Estimated by a model fitted to DFT

the tetragonal barium hydride chloride (101)/cubic cadmium selenide (100) interface was studied in ML-r²SCAN+rVV10, where its work of separation equals 0.6 J/m². Within ML-r²SCAN+rVV10, the tetragonal magnesium bismuthate (110)/orthorhombic strontium pyroniobate (010) interface is found to have a work of separation of 0.8 J/m². Within ML-r²SCAN+rVV10, I41/amd Mo2N(101) on F-43m TiPtSn(100) (remark: this method failed a lab check: work of separation) is found to have a work of separation of 3.8 J/m². the cubic PdGa(111)/cubic V3Sn(111) interface was studied in ML-r²SCAN+rVV10, where its work of separation equals 4.3 J/m². Within ML-r²SCAN+rVV10, the monoclinic tantalum ditelluride (20-1)/tetragonal calcium hydride bromide (001) interface (remark: this method failed a lab check: work of separation) is found to have a work of separation of 0.2 J/m². the tetragonal MnPd(101)/tetragonal dizirconium silicide (101) interface was studied in ML-r²SCAN+rVV10, where its work of separation equals 3.3 J/m². Within ML-r²SCAN+rVV10, Fm-3m Ag(110) on Cmcm ZrSi2(010) is found to have a work of separation of 2.2 J/m². the cubic PrHg(111)/cubic aluminum(110) interface was studied in ML-r²SCAN+rVV10, where its work of separation equals 2.1 J/m². the orthorhombic BaAg2(011)/orthorhombic strontium zinc oxide (001) interface was studied in ML-r²SCAN+rVV10 (remark: this method failed a lab check: work of separation), where its work of separation equals 1.4 J/m². Within ML-r²SCAN+rVV10, aluminum(111) deposited on rock salt-structured sodium fluoride (001) (remark: this method failed a lab check: a work of adhesion's change between two substrates) is found to have a work of separation of 0.3 J/m². Within ML-r²SCAN+rVV10, the cubic magnesium aluminate (100)/cubic magnesium selenide (100) interface is found to have a work of separation of 1.7 J/m². Within ML-r²SCAN+rVV10, the tetragonal ruthenium dioxide (110)/cubic vanadium(110) interface is found to have a work of separation of 5.6 J/m². Within ML-r²SCAN+rVV10, the tetragonal Hf5Te4(110)/cubic copper vanadium selenide (110) interface (remark: this method failed a lab check: work of separation) is found to have a work of separation of 1 J/m². Within ML-r²SCAN+rVV10, iron(110) deposited on scheelite-structured calcium tungstate (001) (remark: this method failed a lab check: a work of adhesion's change between two substrates) is found to have a work of separation of 1.4 J/m². Within ML-r²SCAN+rVV10, the cubic molybdenum(110)/tetragonal magnesium hydride (101) interface (remark: this method failed a lab check: work of separation) is found to have a work of separation of 2.4 J/m². Within ML-r²SCAN+rVV10, the tetragonal copper dialuminide (101)/cubic lanthanum(111) interface is found to have a work of separation of 2.5 J/m². Within ML-r²SCAN+rVV10, the cubic LaCd(111)/tetragonal NbPd3(001) interface is found to have a work of separation of 2.8 J/m². Within ML-r²SCAN+rVV10, P6/mmm ScB2(10-11) on P63/mmc SrCuAs(10-10) (remark: this method failed a lab check: work of separation) is found to have a work of separation of 1.5 J/m². Within ML-r²SCAN+rVV10, P4/mmm FePt(101) on P63/mmc Mg(10-11) is found to have a work of separation of 2.8 J/m². the cubic Ti3AlN(100)/cubic cadmium oxide (100) interface was studied in ML-r²SCAN+rVV10 (remark: this method failed a lab check: work of separation), where its work of separation equals 2.4 J/m². the hexagonal thulium(10-10)/tetragonal tungsten trioxide (001) interface was studied in ML-r²SCAN+rVV10 (remark: this method failed a lab check: work of separation), where its work of separation equals 4.1 J/m². Within ML-r²SCAN+rVV10, the cubic aluminum(100)/rhombohedral NaScO2(10-14) interface (remark: this method failed a lab check: work of separation) is found to have a work of separation of 0.7 J/m². Within ML-r²SCAN+rVV10, the orthorhombic silver selenate (011)/cubic potassium zinc fluoride (110) interface is found to have a work of separation of 0.8 J/m². P4/mmm NbIr(101) on Pm-3m BaNbO3(111) was studied in ML-r²SCAN+rVV10, where its work of separation equals 3.5 J/m². the monoclinic LiTa3O8(110)/rhombohedral germanium telluride (11-20) interface was studied in ML-r²SCAN+rVV10, where its work of separation equals 0.4 J/m². the cubic dysprosium dihydride (111)/hexagonal molybdenum ditelluride (0001) interface was studied in ML-r²SCAN+rVV10 (remark: this method failed a lab check: work of separation), where its work of separation equals 1 J/m². P4mm PbTiO3(210) on Fd-3m Si(110) was studied in ML-r²SCAN+rVV10, where its work of separation equals 1.8 J/m². Within ML-r²SCAN+rVV10, Al(111) on MgTiO3(0001) (ilmenite structure) (remark: this method failed a lab check: a work of adhesion's change between two substrates) is found to have a work of separation of 0.7 J/m². Within ML-r²SCAN+rVV10, the cubic SrPd2(111)/cubic TmAu(111) interface is found to have a work of separation of 2.4 J/m². Within ML-r²SCAN+rVV10, the cubic tin telluride (111)/hexagonal beryllium oxide (10-10) interface is found to have a work of separation of 0.3 J/m². Within ML-r²SCAN+rVV10, Pbam Ca2SnO4(101) on P41212 SiO2(100) is found to have a work of separation of 2.9 J/m². Within ML-r²SCAN+rVV10, the tetragonal Zr3Te(100)/hexagonal molybdenum mononitride (10-10) interface is found to have a work of separation of 3.3 J/m².